compound & symmetry & theory & intensity reflection coefficient at 650 nm [%] \\
\hline
Mg$_4$Ge$_4$Pt$_3$Au$_4$ & Pmmn & ML-r2SCAN & 61 \\
Au4Sn & Cmmm & ML-r2SCAN & 77 \\
Sn$_2$Tl$_4$Y$_3$Ca$_3$Se$_{12}$ & P2/m & ML-r2SCAN+rVV10 & 27 \\
AgAuGa & P213 & ML-r2SCAN & 72 \\